Output of a DFT surrogate for real and hypothetical materials.

When melt-quenched amorphous Al0.62H0.31N0.07 (density 2.060 g/cm³) is calculated with ML-r²SCAN+rVV10 (remark: a learned potential made the glass), the elastic modulus (E) is 87 GPa.
We ran ML-r²SCAN+rVV10 on melt-quenched amorphous Si0.36Ti0.31H0.2N0.13 (density 2.638 g/cm³) (remark: a learned potential made the glass) and found that its elastic modulus (E) is 168 GPa.